1. Cs4Rb2Te6O21 (space group I41md): ML-r²SCAN + spin-orbit coupling valence spin splitting coefficient α 0.0661 eV Å
2. Br4Se (space group #40): ML-r²SCAN + spin-orbit coupling valence spin splitting coefficient α 0.2344 eV Å
3. Ge2Sc2Te7 (space group #12): ML-r²SCAN + spin-orbit coupling valence spin splitting coefficient α 0.0000 eV Å
4. Na3Gd8TiO14 (space group P21/c): ML-r²SCAN + spin-orbit coupling valence spin splitting coefficient α 0.0000 eV Å
5. As6H8CuIN2 (space group P3m1): ML-r²SCAN + spin-orbit coupling valence spin splitting coefficient α 0.1554 eV Å
6. B9NSc (space group #166): ML-r²SCAN + spin-orbit coupling valence spin splitting coefficient α 0.0000 eV Å
7. F3O5TbTe2 (space group #61): ML-r²SCAN + spin-orbit coupling valence spin splitting coefficient α 0.0000 eV Å
8. Cs2PaSe6U (space group #225): ML-r²SCAN + spin-orbit coupling valence spin splitting coefficient α 0.0000 eV Å
9. Br2GeS (space group #52): ML-r²SCAN + spin-orbit coupling valence spin splitting coefficient α 0.0000 eV Å
10. KNaTiF6 (space group Pna21): ML-r²SCAN + spin-orbit coupling valence spin splitting coefficient α 0.0493 eV Å
11. Ba2Sb3Zn2 (space group #12): ML-r²SCAN + spin-orbit coupling valence spin splitting coefficient α 0.0000 eV Å
12. Ag2Hf(SeO3)2F2 (space group P-1): ML-r²SCAN + spin-orbit coupling valence spin splitting coefficient α 0.0000 eV Å
13. ORb2 (space group #225): ML-r²SCAN + spin-orbit coupling valence spin splitting coefficient α 0.0000 eV Å
14. C12H18Cu4I4N4 (space group #2): ML-r²SCAN + spin-orbit coupling valence spin splitting coefficient α 0.0000 eV Å
15. KTlPb2Cl6 (space group R3): ML-r²SCAN + spin-orbit coupling valence spin splitting coefficient α 0.3047 eV Å
16. C4H2KN5O6 (space group #14): ML-r²SCAN + spin-orbit coupling valence spin splitting coefficient α 0.0000 eV Å